Output of a DFT surrogate for real and hypothetical materials.

| Formula | Space group | System | Theory | Remark | Result |
|---|---|---|---|---|---|
| VCaBiO₅ | P2₁/c, no. 14 | Vac_Bi, growth conditions most conducive to defect formation | ML-r2SCAN with HSE06 band edges | further charges may be stable | defect formation energy at mid-gap 3.14 eV |
| InAgTeSe | Cc, no. 9 | O_Te, growth conditions most conducive to defect formation | ML-r2SCAN+rVV10 with HSE06 band edges | further charges may be stable | defect formation energy at mid-gap 1.47 eV |
| Ba2Mg3F10 | C2/m | N on F's site, in the growth that favours it most | ML-r2SCAN with HSE06 band edges | further charges may be stable | defect formation energy at mid-gap 2.57 eV |
| SrBiGaS4 | P21/m | S vacancy | an ML model of the study of a defect (r2SCAN+rVV10, against HSE06's band edges) | further charges may be stable | formation energy of the defect with the Fermi level at mid-gap, under growth conditions that favour it 0.80 eV |
| SnAg₂Te₂Se | Cmc2₁, no. 36 | Pdᵢ | an ML model of the study of a defect (r2SCAN+rVV10, against HSE06's band edges) | further charges may be stable | formation energy of the defect with the Fermi level at mid-gap, under growth conditions that favour it 1.16 eV |
| TeO | P1, no. 1 | V_O, growth conditions most conducive to defect formation | ML-r2SCAN+rVV10 with HSE06 band edges | further charges may be stable | defect formation energy at mid-gap 0.79 eV |
| TiAl₂O₅ | Pnma, no. 62 | Cr_Al, growth conditions most conducive to defect formation | ML-r2SCAN with HSE06 band edges | further charges may be stable | defect formation energy at mid-gap 0.22 eV |
| Ag₂GeTe₂S | Cmc2₁, no. 36 | Sr_Ag, growth conditions most conducive to defect formation | ML-r2SCAN+rVV10 with HSE06 band edges | further charges may be stable | defect formation energy at mid-gap 1.43 eV |
| ordered Sr₀.₅Ca₀.₅Te₀.₅Se₀.₅ | Pmmn, no. 59 | Ca_Te, growth conditions most conducive to defect formation | ML-r2SCAN+rVV10 with HSE06 band edges | further charges may be stable | defect formation energy at mid-gap 1.65 eV |
| ordered Mg₀.₂₅Cd₀.₂₅Zn₀.₅Se | I4̄2m, no. 121 | vanadium incorporated on the cadmium sublattice, growth conditions most conducive to defect formation | ML-r2SCAN+rVV10 with HSE06 band edges | further charges may be stable | defect formation energy at mid-gap 0.88 eV |
| BaLa2O4 | Fd-3m | Y on La's site, in the growth that favours it most | ML-r2SCAN with HSE06 band edges | further charges may be stable | defect formation energy at mid-gap 0.25 eV |
| Ba2GeTe2S2 | P21/m | At on S's site, in the growth that favours it most | ML-r2SCAN+rVV10 with HSE06 band edges | further charges may be stable | defect formation energy at mid-gap 1.63 eV |
| CaMgGe | Pnma | Li on Ge's site, in the growth that favours it most | ML-r2SCAN with HSE06 band edges | further charges may be stable | defect formation energy at mid-gap 0.87 eV |
| W₂ZnBeS₄ | P4̄3m, no. 215 | Cᵢ, growth conditions most conducive to defect formation | ML-r2SCAN with HSE06 band edges | further charges may be stable | defect formation energy at mid-gap 3.73 eV |
| In₃BiS₄ | Cc, no. 9 | Hᵢ, growth conditions most conducive to defect formation | ML-r2SCAN+rVV10 with HSE06 band edges | further charges may be stable | defect formation energy at mid-gap 0.51 eV |
| ZnC₂ | P4₂/mnm, no. 136 | V_C, growth conditions most conducive to defect formation | ML-r2SCAN with HSE06 band edges | further charges may be stable | defect formation energy at mid-gap 2.69 eV |